Estimates, from a fitted model

# ML-estimated hardness [HV]; ML-estimated ΔH_f [eV/atom]
Au2La2Zn: 300 -0.71
Cs2O9P2W: 410 -2.5
Li0.1Ni0.9SbS: 567 -0.43
Pb0.98Y0.02O: 190 -1.2
BaCuNdSe3: 230 -1.8
Ca0.84Mo3.16: 536 0.13
AlGa9CuNi15: 550 -0.39
Au2Si2Yb: 480 -0.50